All values below are estimates from a machine-learned model of what the named method would give, not calculations or measurements. Some random noise has been added.

The ML-estimated DFT-HSE06 prediction for the binding energy (positive if they attract) (between neutral defects) of a Ge-for-Sn substitution complexed with a vanadium-for-Sn substitution in α-SnO (P4/nmm, tetragonal) is 0.35 eV.
Result for the complex formed by selenium substituting for nitrogen and the silver interstitial in zinc-blende BN, ML-estimated DFT-HSE06 level, association energy (energy released on pairing) for neutral pair from neutral constituents: about 1.0 eV.
Note on Bi on N's site next to Cl on N's site in wurtzite AlN (P63mc): binding energy of the complex (positive if bound) for neutral pair from neutral constituents with ML-estimated DFT-HSE06 is 0.2 eV.
ML-estimated DFT-HSE06 | Bi_F–B_i in fluorite CaF2 | binding energy (positive if they attract) (between neutral defects) | 5.9 eV
For a vacancy of O next to interstitial Fe in rhombohedral LaAlO3 (R-3c), the binding energy E$_b$ (neutral defects, positive = bound) expected from ML-estimated DFT-HSE06 is about 1.69 eV.
The binding energy Eb (neutral defects, positive means attraction) for a sulfur–vacancy defect pair (S_O–V_O) in quartz (silica) (P3221, no. 154), according to ML-estimated DFT-HSE06, is about 0.14 eV.
We report the ML-estimated DFT-HSE06 binding energy (positive if they attract) (between neutral defects) for a W–Ru defect pair (W_i–Ru_Ge) in α-quartz GeO2 as 5.7 eV.
ML-estimated DFT-HSE06 predicts the binding energy (positive if they attract) (between neutral defects) for the complex formed by As incorporated on the O sublattice and Sc incorporated on the Ge sublattice in α-quartz germanium(IV) oxide to be about 2.4 eV.
If ML-estimated DFT-HSE06 is used for a Si atom occupying an O lattice site paired with a Cl atom occupying an O lattice site in cuprite Cu$_{2}$O, the resulting binding energy E$_{b}$ (neutral defects, positive if bound) is 2.16 eV.
Based on ML-estimated DFT-HSE06, the pair binding energy (neutral defects, positive if bound) for the As–Nb complex (As(N)–Nb(i)) in alpha-gallium nitride is estimated at 0.98 eV.
The entry for Cu on La's site next to interstitial F in rhombohedral LaAlO3 (R-3c) records the ML-estimated DFT-HSE06 pairing energy (isolated defects minus complex) for neutral defects as 2.2 eV.
For the Cl_O–S_O complex in rutile tin dioxide, the ML-estimated DFT-HSE06 binding energy E_b for neutral pair from neutral constituents (energy released on pairing) is about -0.02 eV.
When a vacancy of Zn next to interstitial Au in InGaZnO4 (P2/m, an ordered alloy) is treated with ML-estimated DFT-HSE06, the binding energy (positive if they attract) (between neutral defects) is 4.34 eV.
Checked the ML-estimated DFT-HSE06 complex binding energy (neutral pair from neutral constituents, isolated defects minus complex) for the Zn_i–Hf_i pair in cubic scandia (Ia-3, cubic) and got 0.1 eV.
Method: ML-estimated DFT-HSE06; property: association energy (energy released on pairing) for neutral pair from neutral constituents; structure: a Cl-for-O substitution neighboring an As-for-Al substitution in corundum (Al₂O₃); value: about 0.95 eV.
For the E_bind (neutral pair from neutral constituents, positive means attraction) for a vacancy of C next to Te on C's site in C (Fd-3m), the ML-estimated DFT-HSE06 value is about 12.1 eV.
ML-estimated DFT-HSE06 predicts the binding energy Eb for neutral defects (energy cost of separating the pair) for a defect pair of a cobalt interstitial and silver replacing hafnium in ordered Hf0.5Zr0.5O2 (Pc, alloy with ordered site occupancy) to be 6.0 eV.
